| compound | method | remark | φ_Bn [eV] |
|---|---|---|---|
| SrTl (110)/TlInSe2 (110) contact | ML-r²SCAN+rVV10 with HSE06 band edges | this method failed a lab check | -0.13 |
| Pt (110)/Sb2Se3 (100) contact | ML-r²SCAN+rVV10 with HSE06 band edges | this method failed a lab check | 0.80 |
| Nb (110)/SrTiO3 (110) contact | ML-r²SCAN+rVV10 with HSE06 band edges | this method failed a lab check | 0.08 |
| MgAu (100)/Ag2ZnSiS4 (010) contact | ML-r²SCAN+rVV10 with HSE06 band edges | this method failed a lab check | 1.06 |
| YGe (001)/Zn2SnO4 (001) [spinel (100)] contact | ML-r²SCAN+rVV10 with HSE06 band edges | this method failed a lab check | -0.19 |
| Pd (111)/MgGeN2 (100) contact | ML-r²SCAN+rVV10 with HSE06 band edges | this method failed a lab check | 2.26 |
| Au (110)/ThNiSn (100) contact | ML-r²SCAN+rVV10 with HSE06 band edges | this method failed a lab check | -0.01 |
| Im-3m Mo(110) on Cm B4C(010) | ML-r²SCAN+rVV10 with HSE06 band edges | this method failed a lab check | 2.26 |
| Fm-3m ZrN(100) on P63mc BeO(10-10) | ML-r²SCAN+rVV10 with HSE06 band edges | this method failed a lab check | 3.98 |
| NiAl (110)/NaAlF4 (010) contact | ML-r²SCAN+rVV10 with HSE06 band edges | this method failed a lab check | 3.71 |
| CoSi2 (110)/B (01-12) contact | ML-r²SCAN+rVV10 with HSE06 band edges | this method failed a lab check | 1.44 |
| Al (111)/GaS (0001) contact | ML-r²SCAN+rVV10 with HSE06 band edges | this method failed a lab check | 0.40 |
| ScPd3 (111)/WSe2 (0001) contact | ML-r²SCAN+rVV10 with HSE06 band edges | this method failed a lab check | 0.50 |
| MgAg (110)/NiO (100) contact | ML-r²SCAN+rVV10 with HSE06 band edges | this method failed a lab check | 2.43 |
| α-W (110)/BAs (110) contact | ML-r²SCAN+rVV10 with HSE06 band edges | this method failed a lab check | 1.08 |
| W5Si3 (100)/LaCuO2 (01-12) contact | ML-r²SCAN+rVV10 with HSE06 band edges | this method failed a lab check | 1.45 |
| YCu5 (10-10)/HfS2 (0001) contact | ML-r²SCAN+rVV10 with HSE06 band edges | this method failed a lab check | 0.22 |
| TiSi2 (001) (Fddd)/Ba5Nb4O15 (0001) contact | ML-r²SCAN+rVV10 with HSE06 band edges | this method failed a lab check | 0.32 |
| Zr2Si (211)/Sr3P4 (110) contact | ML-r²SCAN+rVV10 with HSE06 band edges | this method failed a lab check | 0.41 |
| Lu (10-11)/CaF2 (111) contact | ML-r²SCAN+rVV10 with HSE06 band edges | this method failed a lab check | 1.71 |
| TiN (100)/La2SiO5 (100) contact, coincidence cell 2 | ML-r²SCAN+rVV10 with HSE06 band edges | this method failed a lab check | 1.76 |
| Be (0001)/AlInP2 (112) [zincblende (110)] contact | ML-r²SCAN+rVV10 with HSE06 band edges | this method failed a lab check | 0.64 |
| YP (100)/BeTe (110) contact | ML-r²SCAN+rVV10 with HSE06 band edges | this method failed a lab check | 1.52 |
| Pnma Co2Si(001) on Fm-3m NaBr(100) | ML-r²SCAN+rVV10 with HSE06 band edges | this method failed a lab check | 2.00 |
| InTe (100)/cubic CdSe (110) contact, coincidence cell 2 | ML-r²SCAN+rVV10 with HSE06 band edges | this method failed a lab check | 0.09 |
| GdSb (100)/InSe (0001) (P63/mmc) contact | ML-r²SCAN+rVV10 with HSE06 band edges | this method failed a lab check; 4f levels left out | -0.27 |
| Sn (100)/Sb2S3 (100) contact | ML-r²SCAN+rVV10 with HSE06 band edges | this method failed a lab check | 0.34 |
| Nb4AlC3 (0001)/TiO2 (101) (I41/amd) contact | ML-r²SCAN+rVV10 with HSE06 band edges | this method failed a lab check | 0.11 |
| LuRh2 (100)/In4Sn3O12 (001) contact | ML-r²SCAN+rVV10 with HSE06 band edges | this method failed a lab check | -0.54 |
| TiC (100)/hexagonal GaN (10-10) contact, coincidence cell 2 | ML-r²SCAN+rVV10 with HSE06 band edges | this method failed a lab check | 1.26 |
| ZrB12 (110)/CaGa4O7 (110) contact | ML-r²SCAN+rVV10 with HSE06 band edges | this method failed a lab check | 0.51 |
| Ta2Se3 (10-1)/BN (10-10) (P63mc) contact | ML-r²SCAN+rVV10 with HSE06 band edges | this method failed a lab check | 4.01 |